Estimates, from a fitted model

# ML-estimated band gap [eV]; ML-estimated bulk modulus [GPa]; ML-estimated thermal conductivity [W/(m K)]
Ba1.5Sr0.5Cu3Cl2O4: 1.39 52 2.7
tetragonal Ca0.3Sr0.3Mo0.9Os0.1Pb0.4O4 (I4_1/a): 2.66 74 1.8
RbB0.94Zn0.06S2: 3.35 16.3 1.2
Ba2NdIO6: 3.37 104 1.2
In0.02Ga0.98CuS2: 2.43 90 5.4
Cs8GeSe6: 2.43 14.7 0.46
Cs2Mn(SeO3)2: 4.10 38.5 1.2
BaNb1.8Ta0.2O6: 3.46 106 1.6